1. tetragonal La2FeRh3P4 (#115): ML-r²SCAN plasma frequency 2.17 eV
2. a-Ti57Ga22Si21 (at.%): ML-r²SCAN+rVV10 (remark: a learned potential made the glass) formation energy -0.44 eV/atom
3. Cd3ZrSn2O9 (P-3m1), at 300 K: ML-r²SCAN isotopically pure lattice thermal conductivity 3.4 W/(m K)
4. tetragonal Ba2CuAl7 (#115), (1 1 2) facet: ML-r²SCAN work function 3.45 eV